Neural-network predictions for real and hypothetical materials (not calculations)

Calculations on NbLa$_{4}$N$_{5}$ (space group I4) with ML-DFT-r2SCAN yield a cohesive energy (E$_{coh}$) of 6.1 eV atom⁻¹.
Calculations on FeV2Pd8 (space group C2/m) with ML-DFT-r2SCAN yield a cohesive energy (E$_{coh}$) of 4.5 eV atom⁻¹.
With ML-r2SCAN+rVV10, we obtain for Li$_{5}$SbSe (space group P6$_{3}$/mmc) a cohesive energy (E$_{coh}$) of 2.9 eV atom⁻¹.
With ML-DFT-r2SCAN, we obtain for CoNiGe2 (space group Pmn21) a cohesive energy (E$_{coh}$) of 4.5 eV atom⁻¹.
Calculations on Sn$_{8}$Ag$_{3}$Ca$_{3}$ (space group Immm) with ML-DFT-r2SCAN yield a cohesive energy (E$_{coh}$) of 3.2 eV atom⁻¹.
Calculations on Cr$_{4}$Te$_{4}$Se (space group C2/m) with ML-r2SCAN+rVV10 yield a cohesive energy (E$_{coh}$) of 3.6 eV atom⁻¹.
Calculations on Zn$_{4}$AuBa (space group C2/m) with ML-DFT-r2SCAN yield a cohesive energy (E$_{coh}$) of 2.2 eV atom⁻¹.
With ML-DFT-r2SCAN, we obtain for TiLa$_{25}$ (space group P6$_{3}$/m) a cohesive energy (E$_{coh}$) of 4.0 eV atom⁻¹.